Machine-learning estimates, not calculations

estimated hybrid DFT (HSE06) predicts that the Ba_Hf–Mnᵢ complex in monoclinic HfO₂ (remark: shallow levels aren't counted) has a transition level below conduction band (+1/0) of 3.14 eV.
ML-estimated hybrid DFT (HSE06) gives the Al_Si–Sc_Si complex in β-Si₃N₄ (remark: shallow levels aren't counted) a transition level below conduction band (-1/-2) of 4.22 eV.
ML-estimated hybrid DFT (HSE06) gives Ca on Ga's site next to P on O's site in β-Ga2O3 in C2/m (remark: shallow levels aren't counted) a transition level below conduction band (+4/+2) of 2.37 eV.
ML-predicted hybrid DFT (HSE06) predicts that As on N's site next to interstitial Mn in wurtzite GaN in P63mc (remark: shallow levels aren't counted) has a transition level below conduction band (+3/+2) of 2.5 eV.
ML-hybrid DFT (HSE06) gives the Ag_Al–Mn_Al complex in AlN (aluminum nitride) (remark: shallow levels aren't counted) a transition level below conduction band (-1/-2) of 3.07 eV.
ML-hybrid DFT (HSE06) predicts that the Liᵢ–Liᵢ complex in diamond (C) (remark: shallow levels aren't counted) has a transition level below conduction band (+1/0) of 2.48 eV.
ML-predicted hybrid DFT (HSE06) gives the Be_Ga–Nb_Ga complex in GaAs (gallium arsenide) (remark: shallow levels aren't counted) a transition level below conduction band (+1/0) of 0.7 eV.
ML-predicted hybrid DFT (HSE06) gives the Cl_O–P_O complex in theta-Al₂O₃ (remark: shallow levels aren't counted) a transition level below conduction band (+2/+1) of 4.41 eV.
surrogate hybrid DFT (HSE06) gives the Ga_Si–Nᵢ complex in low quartz (SiO₂) (remark: shallow levels aren't counted) a transition level below conduction band (+1/0) of 5.92 eV.
surrogate hybrid DFT (HSE06) predicts that the P_F–Vac_Ca complex in fluorite CaF₂ (remark: shallow levels aren't counted) has a transition level below conduction band (-1/-2) of 4.24 eV.
ML-predicted hybrid DFT (HSE06) gives a Sr atom occupying a Mg lattice site neighboring a vanadium interstitial defect in MgO (magnesium oxide) (remark: shallow levels aren't counted) a transition level below conduction band (+2/+1) of 2.63 eV.
ML-hybrid DFT (HSE06) gives the Te_O–Te_O complex in rutile (TiO₂) (remark: shallow levels aren't counted) a transition level below conduction band (+2/0) of 1.73 eV.